Mn₁₆CoNi₃Mo₃W (P3̄1m, trigonal) by ML-r2SCAN -> highest plasma frequency 1.58 eV
LaIn₄FeCu₄Au₇ (P4/mmm, tetragonal) by ML-r2SCAN -> highest plasma frequency 5.16 eV
Sc₂MnAu₃ (P6₃/mmc, hexagonal) by ML-r2SCAN -> highest plasma frequency 3.76 eV
Y₂NbAuC (P4/mmm, tetragonal) by ML-r2SCAN -> highest plasma frequency 4.08 eV
BaFe₆Sb₄ (P6̄m2, hexagonal) by ML-r2SCAN -> highest plasma frequency 2.83 eV
Ba₈Pt₅Au (I4̄, tetragonal) by ML-r2SCAN -> highest plasma frequency 2.08 eV
Sc₅ZrRu₄ (P4/mmm, tetragonal) by ML-r2SCAN -> highest plasma frequency 5.44 eV
Pt₃AlB₄ (Pmmm, orthorhombic) by ML-r2SCAN -> highest plasma frequency 5.39 eV
Ca₂FePt₄B₄ (P2/c, monoclinic) by ML-r2SCAN -> highest plasma frequency 2.88 eV
Sr₂MgRh₃ (P3̄m1, trigonal) by ML-r2SCAN -> highest plasma frequency 4.04 eV
BaMgRhSn₂ (I4̄m2, tetragonal) by ML-r2SCAN -> highest plasma frequency 4.00 eV
LaHf₂Ti₂In₆Ir (C2, monoclinic) by ML-r2SCAN -> highest plasma frequency 2.37 eV
Ca₂PdAg₃Si₄ (P4̄m2, tetragonal) by ML-r2SCAN -> highest plasma frequency 5.67 eV
YPt₅Ga₂ (P321, trigonal) by ML-r2SCAN -> highest plasma frequency 3.58 eV
La₆RuNi (R3̄, rhombohedral) by ML-r2SCAN -> highest plasma frequency 2.45 eV
KPtNpS₃ (Cmcm, orthorhombic) by ML-r2SCAN+rVV10 -> highest plasma frequency 2.77 eV
Y3Zn3Ga2Ag2B4Au (Imm2) by ML-r2SCAN -> highest plasma frequency 4.93 eV
Nd₂Co₂C₃ (C2/m, monoclinic) by ML-r2SCAN -> highest plasma frequency 2.80 eV
CaPd₂In₂ (P2₁/m, monoclinic) by ML-r2SCAN -> highest plasma frequency 5.32 eV
Mg₃Sc₉Al₁₆Ni₈ (C2/m, monoclinic) by ML-r2SCAN -> highest plasma frequency 3.56 eV
Ca₂Ge₃ (P3̄m1, trigonal) by ML-r2SCAN+rVV10 -> highest plasma frequency 3.01 eV
SrGaPtGe₂ (I4̄m2, tetragonal) by ML-r2SCAN -> highest plasma frequency 4.66 eV
MgCr₂FeC (P1, triclinic) by ML-r2SCAN -> highest plasma frequency 1.47 eV
Ca₁₂Zn₁₂CuRh₃ (Pnna, orthorhombic) by ML-r2SCAN -> highest plasma frequency 3.17 eV